Rough figures, taken from calculations and perturbed at random.

Modelling Sn migration by the vacancy mechanism in YOF (R-3m, rhombohedral, on Y's site, paired with a vacancy of Y, charge -2) with approximate HSE06, one finds that the energy at the top of the highest solute-atom jump is about 1.6 eV.
Question: For Te-vacancy-assisted migration of Te-site As in zinc-blende TeZn (q = -1), what is the energy at the top of the highest solute-atom jump in approximate r2SCAN? Answer: about 2.44 eV.
What does approximate r2SCAN give for the energy at the top of the highest solute-atom jump of F migration by the vacancy mechanism in ZrO2 (P42/nmc, tetragonal, on O's site, paired with a vacancy of O, charge +1) (remark: At the highest saddle the closed shell isn't the lowest electronic state)? about 1.8 eV.
Going by approximate r2SCAN, the energy at the top of the highest solute-atom jump for O-vacancy-assisted migration of O-site C in β-Ga2O3 (q = 0) should be 1.3 eV.
For reference, the approximate r2SCAN energy at the top of the highest solute-atom jump for B-vacancy-assisted migration of B-site Al in zinc-blende AsB (q = -3) (remark: The r2SCAN search in 216 sites also met a path whose top is at only about 3.4 eV) is about 0.91 eV.
With the approximate r2SCAN functional, the energy at the top of the highest solute-atom jump for In migration by the vacancy mechanism in Ir (Fm-3m, fcc, on Ir's site, paired with a vacancy of Ir) works out to about 0.61 eV.
Within the approximate r2SCAN approximation, the energy at the top of the highest solute-atom jump for Ga-vacancy-assisted migration of Ga-site Sn in zinc-blende AsGa (q = -2) takes the value 2.0 eV.
The energy at the top of the highest solute-atom jump obtained with approximate r2SCAN for N migration by the vacancy mechanism in TiO2 (I41/amd, anatase, on O's site, paired with a vacancy of O, charge +1) (remark: The lowest form's or the saddle's largest moves, in the smaller cell and then in HSE06, add up to over 0.8 Å, so HSE06's value is less sure) is about 0.92 eV.
Question: For Sn-vacancy-assisted migration of Sn-site Mg in rutile O2Sn (q = -6) (remark: r2SCAN's barrier changed by -0.51 eV from the smaller supercell to the larger, so it may not be converged in the cell's size; The guest and the vacancy have formal charges of one sign, so they may repel, and be kept together only by the definition; In r2SCAN a form with the empty site further from the guest, or the host further rearranged, lies up to 1.0 eV below the lowest compact form; In r2SCAN, at the lowest form, a mostly filled level lies 0.35 eV above the host's conduction edge, so with that method's gap the defect may not hold this charge there), what is the energy at the top of the highest solute-atom jump in approximate r2SCAN? Answer: 2.03 eV.
Turning to Ti-vacancy-assisted migration of Ti-site Al in rutile O2Ti (q = -5) (remark: The guest and the vacancy have formal charges of one sign, so they may repel, and be kept together only by the definition), the approximate HSE06 energy at the top of the highest solute-atom jump amounts to about 1.83 eV.
Turning to Ti-vacancy-assisted migration of Ti-site Ga in rutile O2Ti (q = -5) (remark: The guest and the vacancy have formal charges of one sign, so they may repel, and be kept together only by the definition), the approximate HSE06 energy at the top of the highest solute-atom jump amounts to about 1.5 eV.
The energy at the top of the highest solute-atom jump that approximate r2SCAN assigns to C-vacancy-assisted migration of C-site B in diamond-cubic C (q = -2, unpaired electrons: 1) is 0.96 eV.
